Surrogate-model predictions

{"compound": "film of Sb2Te3(0001) on BaSe3(101)", "method": "ML-predicted r2SCAN+rVV10", "work of separation per unit area [J/m²]": 0.3}
{"compound": "film of Nb3B4(001) on ZnSiN2(010)", "method": "ML-predicted r2SCAN+rVV10", "remark": "this method failed a lab check: work of separation", "work of separation per unit area [J/m²]": 2.9}
{"compound": "film of Ir2Si(001) on Ni2In3(0001)", "method": "ML-predicted r2SCAN+rVV10", "work of separation per unit area [J/m²]": 3.1}
{"compound": "film of Ta2N(10-10) on Y2C(10-14)", "method": "ML-predicted r2SCAN+rVV10", "work of separation per unit area [J/m²]": 2.5}
{"compound": "film of Ru2Si(100) on Cu2HgSiS4(010)", "method": "ML-predicted r2SCAN+rVV10", "remark": "this method failed a lab check: work of separation", "work of separation per unit area [J/m²]": 2}
{"compound": "Fm-3m Co(110) on R-3m CdCN2(01-12)", "method": "ML-predicted r2SCAN+rVV10", "remark": "this method failed a lab check: work of separation", "work of separation per unit area [J/m²]": 1.2}
{"compound": "film of Ta2Se3(10-1) on NbAs(001)", "method": "ML-predicted r2SCAN+rVV10", "work of separation per unit area [J/m²]": 2.5}
{"compound": "film of SrHfO3(101) on Ba2ZrO4(001)", "method": "ML-predicted r2SCAN+rVV10", "work of separation per unit area [J/m²]": 2.8}
{"compound": "film of CoB(001) on AgCu2PS4(010)", "method": "ML-predicted r2SCAN+rVV10", "remark": "this method failed a lab check: work of separation", "work of separation per unit area [J/m²]": 1.8}
{"compound": "P6/mmm YCu5(10-10) on Pm-3m TaIr3(111)", "method": "ML-predicted r2SCAN+rVV10", "work of separation per unit area [J/m²]": 3.9}
{"compound": "film of NiSb(10-11) on rhombohedral CuAlO2(01-12)", "method": "ML-predicted r2SCAN+rVV10", "remark": "this method failed a lab check: work of separation", "work of separation per unit area [J/m²]": 1.2}
{"compound": "I-42m Ag2ZnSnS4(103) on Pna21 CdP2(100)", "method": "ML-predicted r2SCAN+rVV10", "work of separation per unit area [J/m²]": 0.8}
{"compound": "film of Bi(0001) on HfC(100)", "method": "ML-predicted r2SCAN+rVV10", "work of separation per unit area [J/m²]": 0.7}
{"compound": "film of YB12(111) on ZnTiO3(0001)", "method": "ML-predicted r2SCAN+rVV10", "remark": "this method failed a lab check: work of separation", "work of separation per unit area [J/m²]": 1.3}
{"compound": "film of LiZn(100) on PrOI(001)", "method": "ML-predicted r2SCAN+rVV10", "remark": "this method failed a lab check: work of separation", "work of separation per unit area [J/m²]": 0.3}
{"compound": "film of TiSi2(010) [Cmcm] on PdGa(110)", "method": "ML-predicted r2SCAN+rVV10", "work of separation per unit area [J/m²]": 2.9}
{"compound": "film of Rb2PtCl6(111) on Tl2PtCl6(111)", "method": "ML-predicted r2SCAN+rVV10", "work of separation per unit area [J/m²]": 0.3}
{"compound": "film of Ni(111) on ZrAl3(001)", "method": "ML-predicted r2SCAN+rVV10", "work of separation per unit area [J/m²]": 4.2}
{"compound": "Cmcm KCuO2(110) on Pm-3m PbTiO3(110)", "method": "ML-predicted r2SCAN+rVV10", "work of separation per unit area [J/m²]": 0.7}
{"compound": "Pb(001) on ZrN(110) (rock salt structure)", "method": "ML-predicted r2SCAN+rVV10", "remark": "this method has passed no lab check, and failed one on pairs that react", "interface separation energy [J/m²]": 1.8}
{"compound": "film of SrHCl(001) on Ba5Sb4(100)", "method": "ML-predicted r2SCAN+rVV10", "work of separation per unit area [J/m²]": 0.3}
{"compound": "Fd-3m C(110) on I4/mmm Ba2ZrS4(001)", "method": "ML-predicted r2SCAN+rVV10", "work of separation per unit area [J/m²]": 1}
{"compound": "film of CuAl2(110) on Li(110)", "method": "ML-predicted r2SCAN+rVV10", "work of separation per unit area [J/m²]": 1.9}
{"compound": "film of BaNiF6(11-20) on Sr3SiO5(101)", "method": "ML-predicted r2SCAN+rVV10", "work of separation per unit area [J/m²]": 1.3}